{"compound": "hexagonal scandium copper silicide ScCu₂Si", "space_group": "P6₃/mmc, no. 194", "method": "ML-r2SCAN", "reflectance (633 nm) [%]": 46.6}